Machine-learning estimates, not calculations

zinc-blende GaP [F-43m], Hf_Ga-In_Ga pair
functional: ML-predicted HSE06
fixed-charge binding energy (q = +1): 0.03 eV

bixbyite In2O3, C on O's site next to interstitial Co
functional: estimated HSE06
binding energy (positive if they attract) (Fermi level at the host's own trapped hole's level): -3.93 eV

silicon, Co_i interstitial paired with a Ni atom at an interstitial site
functional: ML-predicted HSE06
Fermi-level-dependent binding energy at mid-gap: 0.11 eV

β-Si3N4, Ba_Si-Mg_Si complex
functional: ML-HSE06
fixed-charge binding energy for Ba_Si(0) + Mg_Si(-2) → Ba_Si–Mg_Si(-2): 0.96 eV

monoclinic ZrO2 [P21/c], 1NN complex of Ta at a site normally held by Zr with a single Cu atom replacing Zr
functional: estimated HSE06
remark: shallow levels aren't counted
(-1/-2) level measured from the valence band maximum: 2.82 eV

monoclinic Ga2O3, Ag on Ga's site next to interstitial Cr
functional: estimated HSE06
binding energy at E_F = mid-gap: 2.38 eV

Al2O3, +1 state of P on O moving with a neighbouring V_O, θ-phase
functional: ML-predicted r2SCAN
migration barrier: 2.75 eV

rutile SnO2, W on Sn's site next to interstitial Li
functional: estimated HSE06
remark: shallow levels aren't counted
E(+2/+1) − E_VBM: 2.31 eV

Hf0.5Zr0.5O2 in hafnia's polar orthorhombic form, with Hf and Zr in alternate (001) planes, W_Hf substitutional defect as a nearest neighbour of Li at a site normally held by Zr
functional: estimated HSE06
remark: shallow levels aren't counted
energy of the +2/+1 transition above the valence band top: 0.79 eV

4H-SiC, Bi on Si's site next to Mg on Si's site
functional: surrogate HSE06
remark: shallow levels aren't counted
ε(+1/0) referenced to the valence band edge: 0.33 eV

zinc-blende GaAs, Sc substituting for Ga adjacent to the Cu_i defect
functional: ML-predicted HSE06
remark: shallow levels aren't counted
transition level for +1/-1 relative to the VBM: 1.33 eV

monoclinic HfO2 [P21/c], interstitial Li next to interstitial vanadium (V, which isn't a vacancy)
functional: estimated hybrid DFT (HSE06)
pairing energy (positive = bound) for (Li_i–vanadium_i) (q = +2) from Li_i (q = +1) + vanadium_i (q = +1): -0.03 eV

Cu2O [Pn-3m], P_O-Y_Cu pair
functional: ML-HSE06
binding energy with pair and constituents neutral: 1.45 eV

c-BN, Y_B substitutional defect adjacent to the N monovacancy
functional: ML-predicted HSE06
complex binding energy, Y_B(0) + v_N(0) → Y_B–v_N(0): 3.78 eV

α-quartz SiO2, complex of the Fe-on-Si substitution and a single Mg atom replacing Si at nearest-neighbour separation
functional: surrogate HSE06
binding energy for all-neutral constituents: 1.96 eV

diamond, Au in interstitial configuration in the 0 charge state
functional: ML-estimated r2SCAN
kinetic barrier to long-range diffusion: 4.58 eV

zinc-blende AlAs, F_As-V_Al pair
functional: ML-estimated HSE06
pair binding energy (F_As(+2) + v_Al(-1) → F_As–v_Al(+1)): 2.28 eV

Si2N2O [Cmc21], nearest-neighbor pair of a F atom at an interstitial site and Re in place of one Si atom
functional: ML-HSE06
remark: shallow levels aren't counted
transition level above valence band (+1/0): 1.34 eV

MgO [Fm-3m], nearest-neighbor pair of interstitial Cr and Sc substituting for Mg
functional: ML-HSE06
binding energy of the complex formed via Sc_Mg(+1) + Cr_i(0) → Sc_Mg–Cr_i(+1): 0.42 eV

In0.5Ga0.5As, with In and Ga in alternate (001) planes (the real alloy is mostly random), Pt atom at an interstitial site in charge state 0
functional: ML-estimated r2SCAN
energy barrier for diffusion (excluding formation): 0.5 eV

InGaZnO4 [P2/m], one Zn atom in an interstitial position in the first coordination shell of Na on the Ga sublattice, an ordered alloy
functional: ML-HSE06
fixed-charge binding energy for Na_Ga(0) + Zn_i(+2) → Na_Ga–Zn_i(+2): 1.87 eV

wurtzite GaN, Li occupying one Ga site as a nearest neighbour of interstitial Na
functional: estimated HSE06
remark: shallow levels aren't counted
energy of the 0/-1 transition above the valence band top: 0.59 eV

bulk 2H-MoS2, Fe_Mo-V_Mo pair
functional: estimated HSE06
pair binding energy (Fe_Mo(0) + v_Mo(-1) → Fe_Mo–v_Mo(-1)): 0.09 eV

sphalerite (ZnS), Si on Zn's site next to a vacancy of Zn
functional: ML-estimated HSE06
binding energy (positive if they attract) (Si_Zn(+2) + v_Zn(0) → Si_Zn–v_Zn(+2)): 0.6 eV